Estimates, from a fitted model

# ML-estimated band gap [electron-volts]; ML-estimated volume per atom [Å³]; ML-estimated indentation hardness [GPa]; ML-estimated polycrystalline shear modulus [GPa]; ML-estimated heat of formation [eV/atom]
Be3Ge2S7 | 2.9, 18.46, 4.49, 33, -0.83
Ba2MgAsSb | 1.0, 34.5, 2.65, 20, -1.13
Zn1.12Cd1.88P2 | 0.9, 20.7, 2.54, 28, -0.26
P2S3O12 | 6.8, 13.56, 3.59, 14, -1.65
CsSmCdS3 | 3.1, 28.8, 1.90, 17, -1.67
RbPdAuO3 | 1.5, 18.70, 2.94, 15, -0.76
ErNbO4 | 5.0, 12.15, 5.5, 67, -3.46
Cu2MnSiSe4 (Pmn21) | 2.2, 21.8, 2.60, 23, -0.52
Zn4GeS6Co0.0037Ni0.0013 | 3.1, 20.4, 3.73, 29, -0.85
Hg4Te7 | 0.75, 31.7, 0.67, 14, -0.11
CuAgPS4 | 2.1, 20.3, 2.05, 15, -0.31
ZrSiTe4 | 0.76, 29.7, 2.26, 18, -0.63
TbAlSeCl4 | 4.1, 27.5, 1.47, 11, -2.09
Li0.2Zn0.8C1.6Ga0.4N3 | 4.3, 13.78, 5.1, 21, -0.17
BaGeH2O4 | 5.3, 12.85, 3.22, 28, -2.07
NaRb0.9Cs2.1Sn3Se8 | 2.1, 34.1, 1.16, 9, -0.90